orthorhombic AlTa5V6 in Immm / ML-r2SCAN / plasma frequency along the direction where it is lowest 2.33 eV
monoclinic Na9O12Sb2Ta in Cc, at T = 300 K / ML-r2SCAN / heat-capacity-weighted anharmonic linewidth (% of frequency) 4.14